Values estimated by a neural network:

[ML-r²SCAN+rVV10] PtAu₂Bi₄ (space group Cmmm): solar-weighted absorptance of an optically thick sample = 34.9 %
[ML-r2SCAN] FeCrP (space group P6̄2m): bare Drude plasma energy = 1.69 eV
[ML-r2SCAN] Tb₄RhIn (space group F4̄3m): ρ·λ = 54.7 ×10⁻¹⁶ Ω m²
[ML-r²SCAN shifted to the HSE06 gap] Sr₂Ti₇O₁₆ (space group R3̄): static index of refraction (electronic only) = 2.35